Surrogate-model predictions

Q: What does estimated r2SCAN+rVV10 give for Pm-3m FeCo(110) on P4132 Nb3Al2C(110)?
A: The separation work is 3.8 J m⁻².

Task: estimate the estimated r2SCAN+rVV10 result for P6/mmm LaGa2(0001) on F-43m AlSb(111)A (remark: this method failed a lab check: work of separation).
Answer: separation work 2.2 J m⁻²

Task: estimate the estimated r2SCAN+rVV10 result for Pm-3m NiAl(110) on P-3m1 Ba5Ta4O15(0001) (remark: this method failed a lab check: work of separation).
Answer: separation work 0.4 J m⁻²

Task: estimate the estimated r2SCAN+rVV10 result for P21212 Pd7Se4(010) on I-42d SiO2(110) (remark: this method failed a lab check: work of separation).
Answer: separation work 1.2 J m⁻²

Q: What does estimated r2SCAN+rVV10 give for P-6m2 TaN(10-11) on I4/mmm In(110)?
A: The separation work is 2.8 J m⁻².

Task: estimate the estimated r2SCAN+rVV10 result for Pnma Ni2Si(001) on Fd-3m Bi2Ru2O7(110).
Answer: separation work 3.3 J m⁻²

Task: estimate the estimated r2SCAN+rVV10 result for Pm-3m ErMg(110) on Cmcm Pd3Te2(010).
Answer: separation work 3 J m⁻²

Q: What does estimated r2SCAN+rVV10 give for C2/c Cu6Sn5(110) on Cmcm ScGe(001)?
A: The separation work is 2.1 J m⁻².

Task: estimate the estimated r2SCAN+rVV10 result for I-42d ZnSiAs2(110) on I4/mcm TlInSe2(110).
Answer: separation work 1.1 J m⁻²

Task: estimate the estimated r2SCAN+rVV10 result for Fm-3m CaS(100) on I4/mmm Na4OI2(001).
Answer: separation work 0.2 J m⁻²

Task: estimate the estimated r2SCAN+rVV10 result for Fm-3m Ni(111) on I4/mcm Co2B(101).
Answer: separation work 3.7 J m⁻²

Q: What does estimated r2SCAN+rVV10 give for I4/mmm WSi2(001) on P21/c La2SiO5(010) (remark: this method failed a lab check: work of separation)?
A: The separation work is 1.3 J m⁻².